a-Hf29.9Al7O48.6N14.5 by ML-r2SCAN meta-GGA (remark: a learned potential made the glass) → zero-frequency dielectric constant 19.9
a-Ta26.3B3.2O70.5 by ML-r2SCAN meta-GGA (remark: a learned potential made the glass) → zero-frequency dielectric constant 17.5